Estimated by a model fitted to DFT

Pn-3m Ag2O(110) on Fddd RuGa2(111)
functional: estimated r²SCAN+rVV10
work of separation: 2.46 J m⁻²

hexagonal Mg(0001) on top of cubic ScAs(100)
functional: estimated r²SCAN+rVV10
work of separation: 1.13 J m⁻²

Pm-3m YPd3(110) on P63/mmc InGaO3(11-20)
functional: estimated r²SCAN+rVV10
remark: this method failed a lab check: work of separation
work of separation: 2.55 J m⁻²

cubic Ba3SnO(110) on top of trigonal Ge2Sb2Te5(0001)
functional: estimated r²SCAN+rVV10
remark: this method failed a lab check: work of separation
work of separation: 0.83 J m⁻²

orthorhombic TiSi(001) on top of tetragonal TiAl(101)
functional: estimated r²SCAN+rVV10
work of separation: 3.08 J m⁻²

tetragonal TiAl(101) on top of cubic LaRu2(110)
functional: estimated r²SCAN+rVV10
work of separation: 3.73 J m⁻²

Y(0001) on Ta2Si(101) (CuAl2 structure)
functional: estimated r²SCAN+rVV10
remark: this method has passed no lab check, and failed one on pairs that react
work of separation: 3.25 J m⁻²

cubic RuAl(110) on top of cubic CoSi(111)
functional: estimated r²SCAN+rVV10
work of separation: 4.2 J m⁻²

P-4m2 HgCdTe2(100) [zincblende (110)] on P42/mnm ZnF2(110)
functional: estimated r²SCAN+rVV10
work of separation: 0.62 J m⁻²

cubic TaN(100) on top of cubic LaTe(100)
functional: estimated r²SCAN+rVV10
work of separation: 1.39 J m⁻²

hexagonal WS2(0001) on top of cubic Cu3TaS4(110)
functional: estimated r²SCAN+rVV10
work of separation: 0.39 J m⁻²

Pm-3n Mo3Si(100) on I4/mmm TiGa3(101)
functional: estimated r²SCAN+rVV10
work of separation: 3.66 J m⁻²